# Surrogate-model predictions for known or invented materials (not calculations)

| formula | symmetry | case | method | remark | result |
|---|---|---|---|---|---|
| Ca7O40PbTi16 | Fmm2 | - | ML-DFT-r2SCAN | - | r2SCAN electronic dielectric constant 4.6 |
| strontium orthosilicate | Imma | at 300 K | ML-DFT-r2SCAN | - | isotopically pure lattice thermal conductivity 2.1 W/(m K) |
| AgF5Pb | P-1 | - | ML-r2SCAN+U | - | G 12 GPa |
| Sn-terminated orthorhombic perovskite-type CaSnO3 (010) covered by Ta (110) | - | - | ML-r2SCAN+rVV10 | this method failed a lab check | interfacial work of separation 4.0 J/m^2 |